| Compound | Space group | Functional | Interband contribution to ε2 at 0.5 eV |
|---|---|---|---|
| tetragonal Ba2Ca9Hf2Zn9Au10 | P4/mmm, No. 123 | ML-r2SCAN | 88 |
| orthorhombic MnCuPd2Rh5W | Cmmm, No. 65 | ML-r2SCAN | 112 |